Approximate values: calculated results with some random noise added.

This section concerns P-3m1 Hf2N2S(01-11) on P21/m ZrS3(001), whose valence band offset (Hf2N2S relative to ZrS3) in approximate r²SCAN+rVV10 with HSE06 band edges is about 1.1 eV.
If approximate r²SCAN+rVV10 with HSE06 band edges is used for the P21/c LaVO4 (010)/Fm-3m CaF2 (111) interface, the resulting valence band offset (LaVO4 relative to CaF2) is about 1.60 eV.
Approximate r²SCAN+rVV10 with HSE06 band edges valence band offset (GaAsO4 relative to Mg2Sn) for the P3121 GaAsO4 (0001)/Fm-3m Mg2Sn (111) interface: -4.90 eV.
The approximate r²SCAN+rVV10 with HSE06 band edges result for the valence band offset (Ag2SiS3 relative to PbTi3O7) of P21/c Ag2SiS3(10-1) on P21/m PbTi3O7(001) is 0.49 eV.
This section concerns C2/m ZnV2O6(10-1) on P63/mmc Mg3BN3(10-12), whose valence band offset (ZnV2O6 relative to Mg3BN3) in approximate r²SCAN+rVV10 with HSE06 band edges is -2.64 eV.
The valence band offset (PbS relative to ZnFe2O4) that approximate r²SCAN+rVV10 with HSE06 band edges assigns to the Fm-3m PbS (100)/Fd-3m ZnFe2O4 (100) interface is 2.30 eV.
Result for F-43m InP(100) on Fm-3m PbS(100), approximate r²SCAN+rVV10 with HSE06 band edges level, valence band offset (InP relative to PbS): 0.11 eV.
Question: For the P42/nmc ZrO2 (100)/P2/c InTaO4 (110) interface, what is the valence band offset (ZrO2 relative to InTaO4) in approximate r²SCAN+rVV10 with HSE06 band edges? Answer: 0.0 eV.
Approximate r²SCAN+rVV10 with HSE06 band edges | P-4m2 Si3Ge(110) [diamond structure (100)] on Pm-3m KZnF3(100) | valence band offset (Si3Ge relative to KZnF3) | 2.96 eV
The approximate r²SCAN+rVV10 with HSE06 band edges functional places the valence band offset (GaN relative to GaBO3) for F-43m GaN(110) on R-3c GaBO3(10-11) at about 1.6 eV.
Evaluating the valence band offset (BiOBr relative to VFeSb) for the P4/nmm BiOBr (001)/F-43m VFeSb (110) interface with approximate r²SCAN+rVV10 with HSE06 band edges gives about -3.05 eV.
The approximate r²SCAN+rVV10 with HSE06 band edges prediction for the valence band offset (RbLaSe2 relative to TiS2) of the R-3m RbLaSe2 (0001)/P-3m1 TiS2 (0001) interface is -0.20 eV.
According to approximate r²SCAN+rVV10 with HSE06 band edges, the valence band offset (SiO2 relative to LaFeO3) for the P3221 SiO2 (10-10)/Pnma LaFeO3 (110) interface equals about -1.83 eV.
The table lists the approximate r²SCAN+rVV10 with HSE06 band edges valence band offset (Ca4As2O relative to BaSnF6) for the I4/mmm Ca4As2O (001)/R-3 BaSnF6 (10-10) interface as 7.7 eV.
Our approximate r²SCAN+rVV10 with HSE06 band edges estimate of the valence band offset (BN relative to BaAl2O4) for P63/mmc BN(0001) on P6322 BaAl2O4(0001) is -0.1 eV.
Approximate r²SCAN+rVV10 with HSE06 band edges | the Pm-3m SrTiO3 (100)/Fm-3m YN (100) interface | valence band offset (SrTiO3 relative to YN) | about -1.13 eV
With approximate r²SCAN+rVV10 with HSE06 band edges, the valence band offset (HfSe2 relative to RbLaS2) for P-3m1 HfSe2(0001) on R-3m RbLaS2(0001) is -0.03 eV.
In this work, the valence band offset (Bi2OS2 relative to Cu3NbSe4) for the P4/nmm Bi2OS2 (001)/P-43m Cu3NbSe4 (100) interface at the approximate r²SCAN+rVV10 with HSE06 band edges level is about 0.16 eV.
